# Surrogate-model predictions (not simulated directly)

crystal & theory & interface energy [J/m2] \\
\hline
Sc$_{3}$In contact to AlGaN$_{2}$(10$\bar{1}$0) & ML-DFT-r2SCAN & -2.3 \\
YGa$_{6}$ contact to 4H-SiC(0001) & ML-DFT-r2SCAN & 1.5 \\
Ca contact to c-BN(110) & ML-DFT-r2SCAN & 2.4 \\
MgRh contact to Si(110), with segregated Te & ML-DFT-r2SCAN & -0.6 \\
HfC contact to 4H-SiC(0001) & ML-DFT-r2SCAN & 1.8 \\
RhGa contact to Cd$_{2}$SeTe(110) & ML-DFT-r2SCAN & 1.0 \\
Zr$_{3}$Au contact to O-terminated diamond(111) & ML-DFT-r2SCAN & -5.8 \\
CoGa3 on Ge(111) & ML-DFT-r2SCAN & 0.8 \\
LaSn$_{3}$ contact to 6H-SiC(000$\bar{1}$) & ML-DFT-r2SCAN & 1.5 \\
YZn12 on 4H-SiC(0001) & ML-DFT-r2SCAN & 1.9 \\
Zr$_{2}$Ga contact to AlN(10$\bar{1}$0) & ML-DFT-r2SCAN & 1.5 \\
Pd$_{2}$Ga contact to AlGaN$_{2}$(0001) & ML-DFT-r2SCAN & 1.7 \\
VCoSi contact to InP(110) & ML-DFT-r2SCAN & 1.6 \\
ScIn3 on 6H-SiC(0001) & ML-DFT-r2SCAN & 1.3 \\
Ta contact to AlN(000$\bar{1}$) & ML-DFT-r2SCAN & 2.1 \\
Sc5Sn3 on 3C-SiC(001) & ML-DFT-r2SCAN & 1.6 \\